Machine-learning estimates, not calculations

Ba2SnO4(001)/KAuO2(010) | estimated r2SCAN+rVV10 | work of separation: 0.3 J/m2
Cu2SnTe3(121)/Pd16S7(110) | estimated r2SCAN+rVV10 | work of separation: 1.8 J/m2
Sc5Si3(0001)/Cd(0001) | estimated r2SCAN+rVV10 | work of separation: 2 J/m2
AlTi4N3(0001)/CaMg2N2(0001) | estimated r2SCAN+rVV10 (remark: this method failed a lab check: work of separation) | work of separation: 1.2 J/m2
PtSi(011)/ThP(100) | estimated r2SCAN+rVV10 | work of separation: 1.8 J/m2
Ru(0001) on LaScO3(001) (orthorhombic perovskite structure) | estimated r2SCAN+rVV10 (remark: this method failed a lab check: a work of adhesion's change between two substrates) | work of separation: 1.8 J/m2
ScSb(100)/BeAl2O4(010) | estimated r2SCAN+rVV10 (remark: this method failed a lab check: work of separation) | work of separation: 0.9 J/m2
ZrRh3(110)/Ti2AlN(0001) | estimated r2SCAN+rVV10 | work of separation: 5.4 J/m2
PtCoO2(0001)/Pm(0001) | estimated r2SCAN+rVV10 | work of separation: 5.8 J/m2
Os(0001)/Au(110) | estimated r2SCAN+rVV10 | work of separation: 3.3 J/m2
P63/mmc Zr(0001) on Pm-3m YMg(100) | estimated r2SCAN+rVV10 | work of separation: 2.5 J/m2
Pd2B(010)/Bi2MgO6(100) | estimated r2SCAN+rVV10 (remark: this method failed a lab check: work of separation) | work of separation: 4.5 J/m2